Q: What does ML-PBEsol give for the Sr-Mg-Al compound Sr2MgAl (P4/mmm)?
A: The bulk resistivity at room temperature is 28.1 micro-ohm cm.

Q: What does ML-r2SCAN give for the (115) facet of Mo3C2 (molybdenum carbide) (Fddd)?
A: The electron work function is 4.30 eV.

Q: What does ML-r2SCAN give for neodymium pyrogermanate (Nd2Ge2O7) (P-1) (temperature: 300 K)?
A: The isotopically pure lattice thermal conductivity is 1.56 W m⁻¹ K⁻¹.

Q: What does ML-HSE06 give for the (100) facet of NaLiYCl5 (sodium lithium yttrium chloride) (C2/c) (from the bulk band edges)?
A: The valence band maximum below the vacuum level is 8.49 eV.